Estimates from a network trained on simulations (not simulated directly):

Calculations on the AlN(10$\bar{1}$0)–Nb$_3$Ir interface with ML-DFT (r2SCAN) yield an interface energy of 2.45 J/m2.
With ML-DFT (r2SCAN), we obtain for ScIr2 on CdTe(110) an interface energy of 0.55 J/m2.
Calculations on the Si(100)–Ca$_2$In interface, with Sb segregation with ML-DFT (r2SCAN) yield an interface energy of -0.22 J/m2.
With ML-DFT (r2SCAN), we obtain for the Si(111)–RuGa interface, with N segregation an interface energy of -0.31 J/m2.
Calculations on the Si(110)–ZrAs interface, with Sb segregation with ML-DFT (r2SCAN) yield an interface energy of 1.07 J/m2.
With ML-DFT (r2SCAN), we obtain for Ta3B4 on AlP(110) an interface energy of 1.74 J/m2.
Calculations on the InAlP$_2$(110)–Mo interface with ML-DFT (r2SCAN) yield an interface energy of 1.08 J/m2.
With ML-DFT (r2SCAN), we obtain for the 4H-SiC(0001)–Nb$_3$In interface an interface energy of 1.29 J/m2.
Calculations on the O-terminated diamond(100)–Gd interface with ML-DFT (r2SCAN) yield an interface energy of -6.80 J/m2.
Calculations on the AlGaAs$_2$(001)–NbC interface with ML-DFT (r2SCAN) yield an interface energy of 0.87 J/m2.
With ML-DFT (r2SCAN), we obtain for the AlN(0001)–PtGe$_2$ interface an interface energy of 1.79 J/m2.
Calculations on the CdSe(000$\bar{1}$)–NbB interface with ML-DFT (r2SCAN) yield an interface energy of 1.19 J/m2.